Estimates, from a fitted model

For each compound: ML-estimated band-gap energy [electron volts]; ML-estimated isotropic shear modulus [GPa]
WO₂.₈F₀.₂ (Pm-3m) = 3.20 79
La₆Yb₅O₁₄ = 2.00 54
SbTeBr = 1.35 11.4
Sr₃Ni₀.₆Cu₀.₄RhO₆ (R-3c) = 0.70 49.1
Rb₂Mo₃As₄O₂₀ = 2.92 30.2
Na4Be(SiTe3)2 (C2) = 2.20 10.7
La2Si4Ni2O13 = 4.72 59
Na₃Ga₅Te₉ = 1.41 10.9